Estimates, from a fitted model

Columns: ML-estimated total thermal conductivity [W/(cm K)]; ML-estimated shear modulus [GPa]
Bi2SeF4 | 0.0077 22
TbLuO3 | 0.0262 79
VNiN (Pnma, no. 62) | 0.064 110
KAgI2 | 0.00409 6.8
GaPS2O (P4/nmm, no. 129) | 0.0281 14
SrNi9As5 | 0.088 53
YTa3Si3NiO15 | 0.0218 70
HgY2Se6 | 0.0156 24
K3Ag10Bi7Te17 | 0.00364 14
Li2O6SZr | 0.0314 54
Cu0.92BiAu0.08SCl2 | 0.0071 18
thulium monophosphide (TmP) | 0.098 66
Nd1.2Tl0.8Si2O7 | 0.0183 49
BaIr0.8Pt0.2O3 | 0.0181 42
CaZnC2O6 | 0.0311 44
Y6FeBi2 | 0.0142 31
ZrTl2BaTe4 | 0.00431 14
Ni3N4Pb2O11 | 0.0185 22
SrSc2O4 | 0.0448 80
As6K2Rh3 | 0.075 26
Sr3Ge2O7 | 0.0271 43
ZrPtSb | 0.050 44
Ca2.88Fe0.0846Zn0.0054Mn0.03Ga2Si3O12 | 0.054 90
Er4Fe6Ni3O20Sr2 | 0.0337 73